ML-DFT-r2SCAN gives PdCrTiO6 (P42nm) a valence-band hole effective mass of 2.98 m_e. ML-r²SCAN+D4 predicts that Li2BiSe3 (P-1) has a K0 of 22.2 GPa. ML-r²SCAN+rVV10 gives monolayer PbI2/Fe(110) a work per unit area to rigidly separate the interface of 1.32 J/m^2. ML-r²SCAN+rVV10 predicts that Pm-3m SrTiO3(110) on P-4m2 InGaP2(112) [zincblende (110)] (remark: this method failed a lab check) has an interface separation energy of 1.19 J/m^2. ML-DFT-r2SCAN gives La4TiAl5In5Ni8 (P2/m) a G of 46.5 GPa. ML-r²SCAN with HSE06 band edges predicts that RhSn on AlGaN2(10-10) (remark: this method failed a lab check) has an Ec − EF at the interface of 2.21 eV. ML-r²SCAN+U predicts that the (010) surface of NiTi(PO4)2 (P21/c) has a surface energy γ of 0.78 J/m^2. ML-DFT-r2SCAN predicts that the Sr2CaNb6O18 (131) surface (Cccm) has an ionization energy of 6.56 eV. ML-DFT-r2SCAN gives Rb4Nb9O16 (Cm) an E_f of -2.49 eV atom⁻¹. ML-r²SCAN with HSE06 band edges gives Sn on As's site in PtAs2 (Pa-3) (in the growth that favours it most) (remark: further charges may be stable) a formation energy with the Fermi level at midgap of 0.69 eV. ML-DFT-r2SCAN gives Y2InSiO4 (P-3m1) a G of 47.3 GPa. ML-r²SCAN with HSE06 band edges predicts that the NbCrN/AlGaN2(0001) interface (remark: this method failed a lab check) has an Ec − EF at the interface of 1.41 eV. ML-r²SCAN with hybrid band edges predicts that the amorphous Al0.7Sc0.3O1.29N0.14/4H-SiC interface (remark: a learned potential made the glass; this method failed a lab check) has an electron barrier height of 0.99 eV. ML-DFT-PBEsol gives the Nb11RuGa24 (20-1) surface (C2) a surface energy γ of 1.70 J/m^2. ML-DFT-r2SCAN gives a dilute Si impurity in Mn (I-43m) an enthalpy of solution from the pure element of -0.95 eV. ML-r²SCAN+rVV10 with HSE06 band edges gives Ga(010) on a SnO2(101) substrate an Ec − EF at the interface of -0.28 eV.